Machine-learning estimates, not calculations

- wurtzite GaN, complex of W replacing a Ga atom and substitutional Zr on the Ga sublattice: ML-estimated HSE06 binding energy (positive if they attract) (W_Ga(+1) + Zr_Ga(+1) → W_Ga–Zr_Ga(+2)) -0.2 eV
- wurtzite AlN, As on N's site next to Sc on Al's site: estimated HSE06 pair binding energy at total charge +4 0.66 eV
- zinc-blende ZnTe, complex of P in place of one Te atom and interstitial N: ML-estimated HSE06 defect-pair binding energy for P_Te(-1) + N_i(+1) → P_Te–N_i(0) 1.17 eV
- c-BN, O at a site normally held by N with P occupying one N site as its nearest neighbour: surrogate HSE06 (remark: shallow levels aren't counted) energy of the +1/-1 transition below the conduction band bottom 0.75 eV